ML-r²SCAN gives a rhombohedral Hf2TaFe9(01-12) slab (space group R-3m) a workfunction of 4.13 eV. ML-r²SCAN predicts that an orthorhombic Ni7Ge4(011) slab (space group Cmcm) has a workfunction of 4.79 eV. ML-r²SCAN gives an orthorhombic BaLaSc2Al(111) slab (space group Ama2) a workfunction of 2.64 eV. ML-r²SCAN predicts that a rhombohedral Ti4Ru3(10-11) slab (space group R-3) has a workfunction of 3.67 eV. ML-r²SCAN gives an orthorhombic LaYIn2NiMo(013) slab (space group Immm) a workfunction of 3.47 eV. ML-r²SCAN gives a rhombohedral ErNi4Sr3(11-20) slab (space group R-3m) a workfunction of 2.60 eV. ML-r²SCAN predicts that an orthorhombic Pt2NiSi3(151) slab (space group Cmmm) has a workfunction of 4.88 eV. ML-r²SCAN predicts that an orthorhombic Mo5Si2(111) slab (space group Pmm2) has a workfunction of 4.25 eV. ML-r²SCAN gives the (11-26) surface of YCd6Pd4Rh3 (space group R3m) a workfunction of 4.17 eV. ML-r²SCAN predicts that an orthorhombic ErCrB4(201) slab (space group Pbam) has a workfunction of 4.09 eV. ML-r²SCAN predicts that a tetragonal Ti2Pt9Al(110) slab (space group P4/mmm) has a workfunction of 4.81 eV. ML-r²SCAN gives a sigma-phase Nb2Al(111) slab a workfunction of 3.97 eV.